Surrogate-model predictions

Crystal, Theory, Remark, Result
tetragonal Pt3Ge(112) on cubic Pd3Sn(110), ML-predicted r²SCAN+rVV10, -, separation work 3.45 J/m2
Fe(110) on top of TaN-terminated tungsten carbide-structured TaN(10−11), ML-predicted r²SCAN+rVV10, "this method has passed no lab check, and failed one on pairs that react", ideal work of separation (W_sep) 4.15 J/m2
L12 ThRh3(110) on tetragonal SnO2(100), ML-predicted r²SCAN+rVV10, this method failed a lab check: work of separation, separation work 2.87 J/m2
cubic MgAu(111) on tetragonal Y2BiO2(101), ML-predicted r²SCAN+rVV10, -, separation work 1.33 J/m2
Fm-3m ZrN(100) on Fm-3m Pd(111), ML-predicted r²SCAN+rVV10, -, separation work 3.48 J/m2
hexagonal MnBi(10-10) on orthorhombic BaPbO3(001), ML-predicted r²SCAN+rVV10, this method failed a lab check: work of separation, separation work 2.59 J/m2
tetragonal WSi2(001) on trigonal Sc2C(01-11), ML-predicted r²SCAN+rVV10, -, separation work 3.96 J/m2
Re(0001) on LaPO4(010) (monazite structure), ML-predicted r²SCAN+rVV10, this method failed a lab check: a work of adhesion's change between two substrates, ideal work of separation (W_sep) 0.64 J/m2
F-43m BN(100) on P-3m1 Pd3P2S8(0001), ML-predicted r²SCAN+rVV10, -, separation work 0.52 J/m2
trigonal Sb2Te(0001) on hexagonal LaCu2(10-10), ML-predicted r²SCAN+rVV10, -, separation work 2.18 J/m2
Pnma ZrPtGe(001) on P4/nmm SmSF(001), ML-predicted r²SCAN+rVV10, this method failed a lab check: work of separation, separation work 1.41 J/m2
P63/mmc Ti3Al(0001) on P63/mmc CuS(0001), ML-predicted r²SCAN+rVV10, -, separation work 4.21 J/m2